# Estimates from a network trained on simulations for materials that may not exist (not simulated directly)

- ScIr6Sb4 (space group C2/m): ML-r²SCAN plasma frequency 2.65 eV
- GaTi17O36 (space group I-4m2): ML-r²SCAN plasma frequency 0.80 eV
- BaMg2InCu (space group P4/nmm): ML-r²SCAN plasma frequency 4.22 eV
- YHf3Be4Ge4 (space group P-6m2): ML-r²SCAN plasma energy in r2SCAN 3.82 eV
- LiGeTe2Rh12 (space group P3m1): ML-r²SCAN plasma energy in r2SCAN 3.75 eV
- Sc2TiInPt4 (space group Pm): ML-r²SCAN plasma frequency 3.30 eV
- Si3Ge3Ir2 (space group P-62m): ML-r²SCAN plasma frequency 3.72 eV
- Mg9SnPt4Au2 (space group C2/m): ML-r²SCAN plasma frequency 4.94 eV